crystal, symmetry, system, functional, remark, result
CsPrP4O12, P2_1, -, ML-r²SCAN, -, CBM effective mass 0.55 m_e
amorphous Ga77In16Si7 oxide, -, -, ML-r2SCAN+rVV10, a learned potential made the glass, formation energy E_f -2.04 eV atom⁻¹
amorphous Zn0.62Zr0.3Ge0.08O1.38, -, -, ML-r2SCAN+rVV10, a learned potential made the glass, Young's modulus of elasticity 104 GPa
Pm-3m HfIr3(100) on P4/nmm LaSF(001), -, -, ML-r2SCAN+rVV10 with HSE06 band edges, this method failed a lab check, Ec − EF at the interface -0.11 eV
amorphous Te0.34Ge0.3As0.21Sb0.15, -, -, ML-r2SCAN+rVV10, a learned potential made the glass, density 5.49 g/cm^3
Tl5Sn3O, P6_3/mcm, -, ML-PBEsol, -, G-modulus 9.3 GPa
Na(110) on Sr2TiO4(001) (K2NiF4 structure), -, -, ML-r2SCAN+rVV10 with HSE06 band edges, -, Ec − EF at the interface 0.18 eV
La2N2S, C2/c, -, ML-r²SCAN, -, G-modulus 52 GPa
cubic Rb2S(110) grown on cubic C(100), -, -, ML-r2SCAN+rVV10, this method failed a lab check, work of separation (WoS) 0.98 J/m²
Fd-3m Lu2Ti2O7(100) on P21/m HfSe3(001), -, -, ML-r2SCAN+rVV10 with HSE06 band edges, -, barrier height for holes going from Lu2Ti2O7 to HfSe3 -1.21 eV
MoRh4Sn6, I-42m, (110) surface, ML-r²SCAN, -, surface energy γ 1.24 J/m²
Sr3SiS6, P2_1/c, -, ML-r²SCAN, -, CBM effective mass 1.56 m_e
cubic LuPd(100) contact on ε-ZnO2H2(101), -, -, ML-r2SCAN+rVV10 with HSE06 band edges, this method failed a lab check, Ec − EF at the interface 0.35 eV
Rb4MnAs2S8, Pnma, -, ML-r2SCAN+rVV10, -, estimated energy band gap 1.77 eV
Hf5As4, P6_3/mcm, (10-12) surface, ML-r²SCAN, -, surface energy γ 1.19 J/m²
NaAgGeSeS2, Cc, -, ML-r²SCAN, -, high-frequency dielectric constant ε∞ (r2SCAN) 5.49
PbHfO3/PbHfxGe1−xO3 (x = 0.25) heterojunction grown on GdScO3(001), -, -, an ML model of a dielectric-dependent hybrid+SOC, this method failed a lab check, barrier height for holes going from PbHfO3 to PbHf0.25Ge0.75O3 0.15 eV
Tm3B5S12, Pmna, interstitial sulfur, ML-HSE06, further charges may be stable; 4f levels left out, (0/1-) thermodynamic transition level above the valence band edge 2.29 eV
Fe7Sn, Im-3m, -, ML-r²SCAN, without LO-TO splitting, highest-frequency Γ mode without LO–TO splitting 292 cm-1
NiAs/GaAs(001) Schottky contact, -, -, ML-r²SCAN, -, energy per unit interface area 1.00 J/m²
V3Ni/amorphous HfO2, -, -, ML-r²SCAN, a learned potential made the glass, unrelaxed work of separation 3.15 J/m²
NaTaO3, Fd-3m, (210) surface, ML-r2SCAN+rVV10, -, surface energy γ 1.46 J/m²
Ba2MgBiSb, Cmc2_1, -, ML-r2SCAN+rVV10, -, estimated energy band gap 0.97 eV
Sm2O3, P-3m1, "samarium-on-oxygen antisite defect, in the growth that favours it most", ML-r2SCAN with HSE06 band edges, further charges may be stable, energy of defect formation with the Fermi level at the gap centre 1.17 eV
"cubic LiI(111) grown on cubic Si(111), fit 2", -, -, ML-r2SCAN+rVV10, this method failed a lab check, work of separation (WoS) 0.76 J/m²
CaMn(WO4)2, I-4m2, at 300 K, ML-r2SCAN+U, -, lattice thermal conductivity κl in the absence of isotopic disorder 1.67 W m⁻¹ K⁻¹
AuSn4, Ccce, (111) surface, ML-r²SCAN, -, vacuum work function 4.18 eV
Ge2WO7, C2, N on O's site, ML-r2SCAN with HSE06 band edges, further charges may be stable, (1+/0) thermodynamic transition level above the valence band edge 1.17 eV
Be8AlZnTe6AsSe3, R3m, -, ML-r2SCAN+rVV10, -, G-modulus 43.1 GPa
Hg3SeTe2, Cc, -, ML-r2SCAN+rVV10, without LO-TO splitting, highest-frequency Γ mode without LO–TO splitting 170 cm-1
CoAl(110)/Re-terminated ReB2(0001) (rhenium diboride structure), -, -, ML-r2SCAN+rVV10, this method failed a lab check, interfacial cleavage energy 4.78 J/m²
Mg14AlSi2Tc4Sn, P4/mmm, (001) surface, ML-PBEsol, -, vacuum work function 3.78 eV